Every entry in this file is a machine-learned estimate of what the listed functional would return, not a calculated or measured result. Some random noise has been added.

Evaluating the interfacial segregation energy (energy at the preferred interface site, taking the semiconductor interior as zero) for one Al atom in an interstitial position sitting between the Cr (bcc) film and the SiGe(110) surface (remark: an idealized interface) with ML-estimated r2SCAN gives -2.5 eV.
The ML-estimated r2SCAN value of the interface segregation energy for Nb3Ge (A15) on Si(111) with the Zr interstitial at the interface (remark: an idealized interface) is -3.5 eV.
With the ML-estimated r2SCAN functional, the interfacial segregation energy for S occupying one Si site at the plane of contact between W5Si3 (W5Si3 type) and Si(111) (remark: an idealized interface) works out to -2.1 eV.
Checked the ML-estimated r2SCAN interfacial segregation energy for N occupying one Si site in the interfacial region of V3Ge (relaxed from COD 1538974)/Si(001) (remark: an idealized interface) and got -3.41 eV.
The short answer is that the ML-estimated r2SCAN interfacial segregation energy (energy at the preferred interface site, taking the semiconductor interior as zero) for the Pd_i defect located at the Ge(001)/YGa6 (relaxed from COD 1523759) boundary (remark: an idealized interface) is about -1.6 eV.
Note on Nb at an interstitial site at the boundary between Si(001) and a film of Ta2B (remark: an idealized interface): interfacial segregation energy with ML-estimated r2SCAN is -2.5 eV.
Method: ML-estimated r2SCAN; property: segregation energy (energy change on moving the dopant from inside the semiconductor to its most stable interface site); structure: one In atom in place of a host Si atom at the boundary between Si(001) and a film of Y2In (remark: an idealized interface); value: -1.2 eV.
Modelling one Cr atom in an interstitial position at the interface of Cr3Ge on Ge(111) (remark: an idealized interface) with ML-estimated r2SCAN, one finds that the bulk-to-interface segregation energy is -3.45 eV.
Within the ML-estimated r2SCAN approximation, the segregation energy (best interface site versus semiconductor bulk, negative values favour pile-up) for As occupying one Ge site at the buried interface of Ni2B-covered Ge(111) (remark: an idealized interface) takes the value -1.1 eV.
Within ML-estimated r2SCAN, the interfacial dopant segregation energy for the TaGe2 (CrSi2 type)/Si(001) heterointerface hosting interstitial S (remark: an idealized interface) comes to about -2.72 eV.
For the H_i defect sitting between the Rh2Si (Co2Si type) film and the Si(110) surface (remark: an idealized interface), the interfacial segregation energy at the ML-estimated r2SCAN level of theory is -0.7 eV.
We consider Zn on the Si sublattice where Pt2Si meets Si(110) (remark: an idealized interface), for which the ML-estimated r2SCAN interfacial segregation energy (energy at the preferred interface site, taking the semiconductor interior as zero) is -1.5 eV.
Density functional theory with ML-estimated r2SCAN puts the energy of segregation (dopant at the optimal interface site minus dopant in the semiconductor) for In on a host lattice site at an interface site in the Ti2Cu3 (relaxed from COD 1525232)/Si(110) stack (remark: an idealized interface) at -1.41 eV.
For an extra Mo atom between lattice sites sitting between the amorphous Ga0.9Al0.1O1.5 film and the Si(001) surface (remark: an idealized interface; a learned potential made the glass), ML-estimated r2SCAN gives the segregation energy (final minus initial energy as the dopant leaves the semiconductor interior for the best interface site) as about -0.07 eV.
Modelling the Mg_Si substitutional defect at the boundary between SiGe(001) and a film of Au (fcc) (remark: an idealized interface) with ML-estimated r2SCAN, one finds that the segregation energy per dopant atom is -1.51 eV.
The ML-estimated r2SCAN result for the segregation energy (negative when the best interface site is more stable than a site inside the semiconductor) of interstitial Ru at the interface of Sc on Ge(110) (remark: an idealized interface) is -3.0 eV.
Going by ML-estimated r2SCAN, the minimum segregation energy (interface minus semiconductor interior, at the most favourable site) for a single Mo interstitial placed at the BaSi-on-Si(001) interface (remark: an idealized interface) should be about -0.60 eV.
At the ML-estimated r2SCAN level, the bulk-to-interface segregation energy for the Na interstitial at the plane of contact between amorphous Lu0.8Nb0.2O1.7 and Ge(001) (remark: an idealized interface; a learned potential made the glass) is -2.7 eV.
